Ba2ScSeO6 (space group Fm-3m) | ML-r2SCAN | Poisson ratio 0.249
orthorhombic ZnAg3Ba4 (space group Pmm2) | ML-r2SCAN | Poisson ratio 0.317
orthorhombic Pd3Si2 (space group Cmcm) | ML-r2SCAN | Poisson ratio 0.366
monoclinic GdLa6S5 (space group C2/m) | ML-r2SCAN | Poisson ratio 0.282
triclinic Al3BiTe6 (space group P1) | ML-r2SCAN+rVV10 | Poisson ratio 0.254
cubic Mn6RhSc (space group Fm-3m) | ML-r2SCAN | Poisson ratio 0.231
hexagonal AlCuPr (space group P-62m) | ML-r2SCAN | Poisson ratio 0.308
monoclinic Rh2NiLa4 (space group C2/m) | ML-r2SCAN | Poisson ratio 0.364
triclinic FeSF7 (space group P1) | ML-r2SCAN+U+rVV10 | Poisson ratio 0.227
SrP4Ru2O17 (space group C2/m) | ML-r2SCAN | Poisson ratio 0.228
W2CoGe2 (space group C2/m) | ML-r2SCAN | Poisson ratio 0.304
tetragonal SnIn2S (space group I-42d) | ML-r2SCAN+rVV10 | Poisson ratio 0.328
orthorhombic MnPd2Si (space group Cmcm) | ML-r2SCAN | Poisson ratio 0.347
trigonal ordered Sr1.5Ca0.5IrO4 (space group P-3m1) | ML-r2SCAN | Poisson ratio 0.345
AlSb2PdRh12 (space group Immm) | ML-r2SCAN | Poisson ratio 0.316
rhombohedral CaSF6 (space group R-3) | ML-r2SCAN | Poisson ratio 0.134